Rough figures, taken from calculations and perturbed at random.

Note that the approximate r2SCAN meta-GGA activation energy for diffusion for W migration by the vacancy mechanism in Ru (P63/mmc, hcp, on Ru's site, paired with a vacancy of Ru) is about 5.69 eV.
In the case of crystalline Mo3Al on amorphous Al2O3 with 2 O/nm² between them (remark: a learned potential made the glass), the work of separation W_sep without relaxation from approximate r2SCAN meta-GGA is about 1.57 J/m2.
The approximate HSE06 hybrid DFT value of the pair binding energy (neutral defects, > 0 is attractive) for a gallium atom occupying an indium lattice site next to a zinc atom occupying an indium lattice site in bixbyite In2O3 is 0.6 eV.
Using approximate r2SCAN meta-GGA, we find that the lowest energy found at a separation of 5.67 Å relative to the nearest-neighbor pair (charge state -3) for a lithium atom occupying a zinc lattice site next to a zinc vacancy defect in cubic ZnSe (remark: Li_Zn–v_Zn can rearrange into a lower defect) is -0.43 eV.
For sulfur-vacancy-assisted migration of sulfur-site selenium in WS2 (P6_3/mmc, bulk 2H, net charge 0) (remark: At the highest saddle the closed shell isn't the lowest electronic state; If the spin changes on the way, to 2 unpaired electrons, the barrier in r2SCAN could be as low as 3.18 eV; If the spin changes on the way, to 2 unpaired electrons, the barrier in HSE06 could be as low as 3.23 eV), the migration barrier within the (0 0 1) plane expected from approximate r2SCAN meta-GGA is 3.9 eV.
For P on Se's site next to Re on W's site in 2H-WSe2 (P63/mmc) (remark: the donor level of Re_W is probably too deep), approximate HSE06 hybrid DFT gives the pair binding energy (neutral defects, > 0 is attractive) as about 1.8 eV.
For Ga0.8125Al0.1875As/AlSb0.375P0.625, coherently strained to (001)-oriented GaAs, the VBO (Al0.1875Ga0.8125As − AlP0.625Sb0.375) expected from approximate HSE06 with spin–orbit coupling is 0.0 eV.
At the approximate r2SCAN meta-GGA level, the ΔE (substituting for Ga in bulk GaAs, relative to the main interface site) for boron sitting on gallium or indium sites where the In0.25Ga0.75As layer meets the underlying GaAs(001) (1.56×10¹⁴ per cm²) is 0.10 eV.
The table lists the approximate PBE0 pair binding energy (Al_La[0] + N_O[+5] ⇌ (Al_La–N_O)[+5], > 0 is attractive) for an aluminum atom occupying a lanthanum lattice site next to a nitrogen atom occupying an oxygen lattice site in hexagonal La2O3 (remark: Al_La–N_O(+5) may not be converged; the host may rearrange around N_O(+5); N_O(+5) may not be converged) as about 1.97 eV.
The approximate HSE06 hybrid DFT number for the VBO (AlN − GaN) of the AlN/GaN(0001) heterojunction is -0.40 eV.
For a system consisting of a barium atom occupying a hafnium lattice site next to a carbon atom occupying an oxygen lattice site in monoclinic HfO2 (remark: Ba_Hf–C_O(-2) has rearranged away from the named sites; the host may rearrange around Ba_Hf–C_O(-2)), the approximate r2SCAN meta-GGA E(-4/-2) - E_VBM is 3.5 eV.
What does approximate r2SCAN with HSE06 band edges give for the ΦBp of the interface between V3Pt and AlN(10-10) (remark: this method failed its lab check)? about 2.30 eV.
